Machine-learning estimates, not calculations

* garnet Y3Al5O12, molybdenum hopping between interstitial positions, doubly positive: ML-predicted r2SCAN meta-GGA migration barrier 1.2 eV